Estimates, from a fitted model

# ML-estimated direct band gap [eV]; ML-estimated dielectric constant ε_∞
ScAgSe2: 1.8, 8.9
Ag2YI5 (R-3m): 2.7, 4.88
Ca2Nb2ZnC2O12: 4.6, 3.78
Ho2ZnS4: 2.8, 5.4
In6GeSe10: 1.8, 7.4
HoAuS2I2: 2.0, 5.8
Ba0.86Sr0.14TiO3 (Pm-3m): 3.5, 5.5
Nd2BaO4: 4.8, 4.25
In6Si10Pb (P3_221): 1.1, 16.9
GeTe0.3S0.7: 0.76, 17.9
Mo0.995Au0.005Se2: 1.5, 13.5
Sc0.11Sn0.89S: 1.3, 12.4
CsCrO2 (R-3m): 3.1, 4.10
GeS0.47Se0.53: 1.4, 12.2
NaSnSb: 0.55, 12.6
FNa3O: 5.1, 2.19
FeC4P4: 2.5, 6.3
Ca0.5Zn0.5O: 4.6, 3.74
Cs2EuS2: 2.0, 3.78
Sr3Ag2Mn2O8 (I-43d): 1.9, 5.6
AgSi0.92Ge0.08TaO5: 4.2, 3.91
Cr4In4.96Al0.04GaP10: 1.1, 13.8
Co(SnP)3: 0.65, 22.4
(CoH3NH3)3Sb2Cl9: 3.4, 3.23